Estimated by a model fitted to DFT

At the estimated r²SCAN+rVV10 level, the K₂Se(111) (Fm3̄m)/AlPO₄(0001) (P3₁21) interface shows a work of separation of 1.43 J/m².
At the estimated r²SCAN+rVV10 level, Fm-3m MnO(100) on I4/mmm Pr2O2Te(103) shows a work of separation of 0.86 J/m².
According to estimated r²SCAN+rVV10, the Ge₂ON₂(110) (Cmc2₁)/BaCO₃(101) (Pnma) interface has a work of separation of 1.21 J/m².
According to estimated r²SCAN+rVV10, the NiMnSb(100) (F4̄3m)/TbAs(100) (Fm3̄m) interface has a work of separation of 2.55 J/m².
According to estimated r²SCAN+rVV10, the YSe(100) (Fm3̄m)/IrO₂(110) (P4₂/mnm) interface has a work of separation of 3.48 J/m².
According to estimated r²SCAN+rVV10, the W₅Si₃(110) (I4/mcm)/Ba₂PbO₄(112) (I4/mmm) interface (remark: this method failed a lab check: work of separation) has a work of separation of 3.16 J/m².
At the estimated r²SCAN+rVV10 level, the Cr₃Si(111) (Pm3̄n)/Sn(110) (I4₁/amd) interface shows a work of separation of 2.96 J/m².
At the estimated r²SCAN+rVV10 level, the Sn(110) (I4₁/amd)/TaB₂(101̄2) (P6/mmm) interface shows a work of separation of 2.47 J/m².